Estimated by a model fitted to DFT

ML-estimated HSE06 hybrid DFT gives the v_As–Ta_Ga complex in zincblende GaAs (#216) (remark: shallow levels aren't counted) a transition level above valence band (+2/+1) of 0.09 eV.

estimated HSE06 hybrid DFT predicts that the F_O–As_O complex in monoclinic ZrO₂ (remark: shallow levels aren't counted) has a transition level above valence band (+6/+4) of 1.7 eV.

ML-HSE06 hybrid DFT gives the Ta_Hf–Re_Hf complex in ferroelectric orthorhombic HfO₂ (remark: shallow levels aren't counted) a transition level above valence band (+3/+2) of 2.48 eV.

ML-estimated HSE06 hybrid DFT gives a vanadium interstitial defect complexed with a substitutional sulfur impurity at the oxygen site in sinoite (Si₂N₂O) (remark: shallow levels aren't counted) a transition level above valence band (+2/+1) of 2.18 eV.

ML-estimated HSE06 hybrid DFT predicts that the Zn_Y–C_O complex in cubic Y₂O₃ (#206) (remark: shallow levels aren't counted) has a transition level above valence band (-1/-2) of 3.89 eV.

ML-HSE06 hybrid DFT gives B on W's site next to O on S's site in 2H-WS2 (P63/mmc) (remark: shallow levels aren't counted) a transition level above valence band (-1/-2) of 0.65 eV.

surrogate HSE06 hybrid DFT gives the Liᵢ–Kᵢ complex in α-Al₂O₃ (#167) (remark: shallow levels aren't counted) a transition level above valence band (+2/0) of 6.84 eV.

surrogate HSE06 hybrid DFT predicts that the v_Sb–C_Ga complex in GaSb-I (remark: shallow levels aren't counted) has a transition level above valence band (0/-1) of 0.64 eV.